Surrogate-model predictions for known or invented materials

| crystal | space group | case | theory | remark | result |
|---|---|---|---|---|---|
| GaAs1−xSbx (x = 0.6875)–In0.25Al0.75As0.625Sb0.375 heterointerface on a (001) InAs substrate | - | - | ML-HSE06 + SOC | this method failed a lab check | electron barrier from the first layer into the second 0.49 eV |
| Pb2PtLa8 | C2/m, no. 12 | - | ML-r2SCAN | - | shear modulus 15.6 GPa |
| InF3 (10-14) with a tetragonal MoO2 (100) overlayer | - | - | ML-r2SCAN+rVV10 with HSE06 band edges | this method failed a lab check | electron barrier 1.33 eV |
| SrSc4Au5 | P4/mmm | (115) surface | ML-r2SCAN+rVV10 | - | work function 3.40 eV |
| PdNbKTe3 | P21/m, no. 11 | - | ML-QSGW | - | estimated band gap 0.31 eV |
| Pt7Sr2 | R-3m, no. 166 | neutral Pt vacancy, platinum chemical potential at its upper limit | ML-r2SCAN | - | formation energy 1.13 eV |
| MoTl2LiF6 | Fm-3m, no. 225 | (111) surface plane, from the bulk band edges | ML-r2SCAN+U | - | ionization potential 4.93 eV |
| Pd4Sn6Ga3In2Mg12 | C2/m, no. 12 | - | ML-r2SCAN | - | plasma frequency 4.21 eV |
| HfTiO4 | P2/c | interstitial H | ML-DD-RSH-CAM | further charges may be stable | transition level above valence band (+1/0) 4.32 eV |
| Pb2Pu4SrSe6 | Amm2, no. 38 | - | ML-r2SCAN+rVV10, quasi-harmonic to first order | - | mean linear thermal expansion at 300 K by r2SCAN 13.3 10⁻⁶/K |
| Cr4Co3LuO12 | Im-3, no. 204 | (100) surface plane, from the bulk band edges | ML-HSE06 | - | ionization potential 6.35 eV |
| Cd3MoAs4 | Pmn21 | As vacancy | ML-HSE06 | further charges may be stable | transition level above valence band (+1/0) 0.58 eV |